Estimates, from a fitted model

Columns: ML-estimated energy gap [electron volts]; ML-estimated optical dielectric constant; ML-estimated maximum zone-centre phonon frequency [THz]
Mn0.63Zn0.37Ga2Se4 2.5 6.5 8.48
I3Na2O11Sb 3.6 3.56 24.0
CuSF 1.7 5.2 15.2
Ba3Ni2Cl2O4 (I4/mmm) 2.2 4.05 17.6
CsMnAuS2 (Cmme) 2.5 5.1 10.9
Ba2As1.87Sb0.13S5 2.1 5.5 12.4
As2RuPbO7 2.1 4.23 28.2
LaCo0.94Ni0.06O3 0.44 6.6 19.9
Nd2MnO4 2.9 4.52 17.4
ZnB2O4 6.4 2.87 34.2
Fe0.1598Co0.0102ZrSe2 0.45 11.8 7.73
Lu0.29Sm0.71VO4 3.6 3.99 26.7
Ho6O13Ru2 1.2 5.2 22.0
Cs2SnI4.55Cl1.45 1.6 4.06 6.71
RbSrPS4 3.9 4.02 17.2
Ba3Sn0.37Bi2.63Se8 0.8 11.3 6.03
P2S0.97Se2.03 2.4 6.7 15.2
Gd2Na0.285K0.015O2.92 5.5 4.09 18.3
Ga0.7In0.3Se 1.7 7.7 9.17
Ag0.65Bi0.45Cl0.1I1.9 1.6 6.8 5.09
BBiSeO6 3.7 4.21 32.2
Cs0.15Li0.85VCuO4 2.1 4.37 27.6
InSb0.1P0.9 1.1 10.2 9.70
Rb2AgPSe4 2.0 4.65 13.7